These calculated values have been blurred a little, so none is exact

When the C_O–Mg_Si pair in quartz (silica) (space group P3₂21) is calculated with approximate HSE06 (remark: C_O–Mg_Si(+1) may not be converged), the binding energy (E_F at midgap, isolated defects minus complex) is 2.71 eV.
When Sc on Hf's site next to Sr on Hf's site in HfZrO4 (space group Pc) (an ordered alloy) is calculated with approximate HSE06, the binding energy (Sc_Hf (q = -1) + Sr_Hf (q = -2) -> (Sc_Hf-Sr_Hf) (q = -3), isolated defects minus complex) is -0.37 eV.
We ran approximate HSE06 on Mg on B's site next to Si on B's site in h-BN (space group P63/mmc) and found that its binding energy (neutral defects, isolated defects minus complex) is 3.56 eV.
We ran approximate HSE06 on the Hᵢ–Hᵢ pair in alpha-alumina and found that its binding energy (Hᵢ (q = -1) + Hᵢ (q = +1) -> (Hᵢ-Hᵢ) (q = 0), isolated defects minus complex) is 3.25 eV.